# A fitted model's guesses for real and hypothetical materials

Crystal  Symmetry  Functional  Remark  Result
PdScTe₂  P2₁/c, monoclinic  ML-r²SCAN+rVV10  -  bulk modulus B 40 GPa
YRh2 on BAs(001)  -  ML-r²SCAN with HSE06 band edges  this method failed a lab check  n-type SBH 1.2 eV
TiSi₂(001) [Cmcm]/tetragonal PtS(101) stack  -  ML-r²SCAN+rVV10 with HSE06 band edges  this method failed a lab check  n-type SBH 0.7 eV
Al₂ZrO₅  C2/c, monoclinic  ML-r2SCAN  -  effective mass of electrons 1.3 m_e
Co₃Ag₂  P3, trigonal  ML-r2SCAN  -  bulk modulus B 138 GPa
Rh3Sn on amorphous Al2O3  -  ML-r2SCAN  a learned potential made the glass  W_sep (unrelaxed) 0.8 J m⁻²
Li₂Be₂Re₆Si₅Mo₃  P4̄m2, tetragonal  ML-r2SCAN  -  bulk modulus B 232 GPa
LaLu₀.₅Al₀.₅O₃–LaScO₃ heterointerface, pseudomorphic on PrScO₃(001)  -  an ML model of a dielectric-dependent hybrid+SOC  this method failed a lab check  valence-band offset (first layer minus the second layer) 0.2 eV